# Approximate values from a learned model for real and hypothetical materials (not calculations)

## GeCo2Au (Fm-3m)
ML-r2SCAN results
imaginary dielectric function ε_2 (interband only) at 5 eV: 8.9

## hafnium aluminum silver telluride Hf7AlAg8Te32 (I4mm)
ML-r2SCAN+rVV10 results
imaginary dielectric function ε_2 (interband only) at 5 eV: 8.28

## magnesium yttrium zinc silicide Mg2YZn4Si4 (I4/mmm)
ML-r2SCAN results
imaginary dielectric function ε_2 (interband only) at 5 eV: 6.89

## Ca-In-Ir compound CaIn8Ir4 (Aem2)
ML-r2SCAN results
imaginary dielectric function ε_2 (interband only) at 5 eV: 9.3

## Ti-Zn-Pd-Au compound TiZn5PdAu5 (P4/nmm)
ML-r2SCAN results
imaginary dielectric function ε_2 (interband only) at 5 eV: 5.44

## CaNd2PdPt2In3 (Amm2)
ML-r2SCAN results
imaginary dielectric function ε_2 (interband only) at 5 eV: 6.74

## terbium nickel boride Tb4NiB (P4/mcc)
ML-r2SCAN results
imaginary dielectric function ε_2 (interband only) at 5 eV: 5.47

## palladium arsenide Pd5As3 (C2/c)
ML-r2SCAN results
imaginary dielectric function ε_2 (interband only) at 5 eV: 7.41

## Co-Pt compound Co2Pt (I4_1/amd)
ML-r2SCAN results
imaginary dielectric function ε_2 (interband only) at 5 eV: 5.57

## Lu2Cu7Ge12 (P-3)
ML-r2SCAN results
imaginary dielectric function ε_2 (interband only) at 5 eV: 7.27

## La2Ti12W3C16Se (R3m)
ML-r2SCAN results
imaginary dielectric function ε_2 (interband only) at 5 eV: 10.9

## yttrium platinum silicide YPt7Si2 (I4/mmm)
ML-r2SCAN results
imaginary dielectric function ε_2 (interband only) at 5 eV: 8.9

## La2Pd4As3C (P-4m2)
ML-r2SCAN results
imaginary dielectric function ε_2 (interband only) at 5 eV: 7.76

## Sn4BiSbGe2 (P-6m2)
ML-r2SCAN results
imaginary dielectric function ε_2 (interband only) at 5 eV: 4.27

## scandium tantalum molybdenum germanide Sc2TaMoGe2 (P-4m2)
ML-r2SCAN results
imaginary dielectric function ε_2 (interband only) at 5 eV: 8.7

## Sr-Al-In-Ag compound Sr4AlInAg2 (P4/mmm)
ML-r2SCAN results
imaginary dielectric function ε_2 (interband only) at 5 eV: 3.29

## Ta-Au-Ir compound Ta2Au4Ir (C2/m)
ML-r2SCAN results
imaginary dielectric function ε_2 (interband only) at 5 eV: 11.0

## FeIn2 (Cmmm)
ML-r2SCAN results
imaginary dielectric function ε_2 (interband only) at 5 eV: 6.63

## Sr-La-Ra compound SrLa3Ra4 (Pmmm)
ML-r2SCAN results
imaginary dielectric function ε_2 (interband only) at 5 eV: 1.97

## Ca-Ag-Al compound CaAg4Al8 (I4/mmm)
ML-r2SCAN results
imaginary dielectric function ε_2 (interband only) at 5 eV: 3.41

## Sr-Mg-Zn compound SrMgZn4 (P-3m1)
ML-r2SCAN results
imaginary dielectric function ε_2 (interband only) at 5 eV: 2.82

## Sr8GaSb12Ru16Pt3 (C2/c)
ML-r2SCAN results
imaginary dielectric function ε_2 (interband only) at 5 eV: 7.01

## Cu-Ni-Rh-Ga compound CuNiRhGa (F-43m)
ML-r2SCAN results
imaginary dielectric function ε_2 (interband only) at 5 eV: 6.44

## Rh-Pd-Pt-Ag compound RhPd2PtAg2 (Pmc2_1)
ML-r2SCAN results
imaginary dielectric function ε_2 (interband only) at 5 eV: 4.66

## Y-Ca-Pt-Al compound Y2CaPt4Al3 (P-4m2)
ML-r2SCAN results
imaginary dielectric function ε_2 (interband only) at 5 eV: 7.06

## Sc3Mg7Pd4 (C2/m)
ML-r2SCAN results
imaginary dielectric function ε_2 (interband only) at 5 eV: 5.02

## Ti36GeTe35 (P-6m2)
ML-r2SCAN results
imaginary dielectric function ε_2 (interband only) at 5 eV: 9.9

## Zr4BN (Imma)
ML-r2SCAN results
imaginary dielectric function ε_2 (interband only) at 5 eV: 7.87

## Ag3Na2Zn (P4/mmm)
ML-r2SCAN results
imaginary dielectric function ε_2 (interband only) at 5 eV: 2.31

## Ca2Sn3PdP4 (P-4m2)
ML-r2SCAN results
imaginary dielectric function ε_2 (interband only) at 5 eV: 9.2

## Sr-Ta-In-Al compound Sr2Ta4In3Al (P-4m2)
ML-r2SCAN results
imaginary dielectric function ε_2 (interband only) at 5 eV: 6.39

## Mg-Cu-Ga compound Mg3CuGa3 (C2/m)
ML-r2SCAN results
imaginary dielectric function ε_2 (interband only) at 5 eV: 3.49